This document contains no calculations or measurements, only machine-learned estimates of what each named method would give. Some random noise has been added.

Here the segregation energy per dopant atom for one Bi atom in place of a host Si atom placed at the Nb3Ir (relaxed from COD 4124664)-on-Si(111) interface (remark: an idealized interface) is given by estimated r2SCAN as about -0.88 eV.
The table lists the estimated r2SCAN solute segregation energy (energy with the dopant at its preferred interface site less that with it in the semiconductor) for a single B atom replacing Ge at the NiSi/Ge(001) interface (remark: an idealized interface) as -0.8 eV.
According to estimated r2SCAN, the segregation energy (dopant energy at the best interface site minus that inside the semiconductor) for the ZrH (relaxed from COD 1540981)/Si(110) interface with interstitial Pt (remark: an idealized interface) equals -2.4 eV.
Within estimated r2SCAN+rVV10, the film-substrate work of separation (including relaxation, with the impurity remaining on the surface where it is more stable) for the Os(0001)/B-ended NbB2(0001) (aluminium diboride structure) stack with 3.4e14 B atoms per square centimetre between the layers (remark: this method has passed no lab check, and failed one on pairs that react) comes to 4.1 J/m².
The estimated r2SCAN+rVV10 data give the impurity-modified work of separation for an interface holding 3.1 atoms/nm² of B between Au(111) and Ti-ended PbTiO3(100) (tetragonal perovskite structure) (remark: this method failed a lab check: a work of adhesion's change between two substrates) as 1.46 J/m2.
In estimated HSE06, the pair binding energy (neutral charge states, negative if unbound) associated with the first-neighbour pair formed by substitutional Na and an interstitial Nb atom in germanium is about 2.80 eV.
According to estimated HSE06, the pair stabilization energy (energy saved by combining two neutral defects into a neutral complex) for a defect pair in SiGe, ordered as zinc blende (the real alloy is random) with vanadium at an interstitial site next to the Bi-on-Si substitution equals about 0.3 eV.
For W(110) in contact with TaN-ended ε-Fe2N-type Ta2N(10-11) across an interface containing 11.3 atoms/nm² of C (remark: not checked against measurements), the relaxed film-substrate work of separation at the estimated r2SCAN level of theory is 3.16 J/m².
Estimated r2SCAN dopant segregation energy (best interface site relative to the semiconductor interior, negative if the interface is preferred) for one Zr atom in an interstitial position at the boundary between Si(110) and a film of Yb (fcc) (remark: an idealized interface): -1.46 eV.
For a pair of adjacent defects in zircon, ZrSiO4 comprising the Sn-on-Si substitution and the Hf interstitial (remark: all defects neutral), the pairwise binding energy at the estimated HSE06 level of theory is about 2.6 eV.
According to estimated r2SCAN, the segregation energy for a substitutional Sn atom located at the Si(111)/PtGe (MnP type) boundary (remark: an idealized interface) equals -0.2 eV.
The entry for Ce(111) on α-MoB-type MoB(110) with 9.4 atoms/nm² of Zr between them (remark: this method has passed no lab check, and failed one on pairs that react) records the estimated r2SCAN+rVV10 relaxed separation work as 3.0 J/m2.
Checked the estimated r2SCAN+rVV10 work of separation (relaxed, with the impurity staying on whichever surface gives the lower energy) for the interface between Zn(0001) and Ti-ended 211 MAX-type Ti2AlC(0001) containing Mn at a coverage of 0.56 ML (remark: this method has passed no lab check, and failed one on pairs that react) and got about 3.88 J/m2.
When an extra C atom between lattice sites at the interface of Ge(001) with an overlayer of Mg (hcp) (remark: an idealized interface) is treated with estimated r2SCAN, the solute segregation energy (energy with the dopant at its preferred interface site less that with it in the semiconductor) is -2.70 eV.
Turning to the Ta interstitial as a nearest neighbour of a substitutional Sn atom in silicon, the estimated HSE06 neutral-pair binding energy (positive when the pair is more stable than its separate neutral parts) amounts to about 0.40 eV.
Checked the estimated r2SCAN segregation energy (minimum dopant energy over interface sites minus its energy within the semiconductor) for a single P atom replacing Si at the boundary between Si(001) and a film of amorphous Al2Mg2O5 (remark: an idealized interface; a learned potential made the glass) and got -0.7 eV.
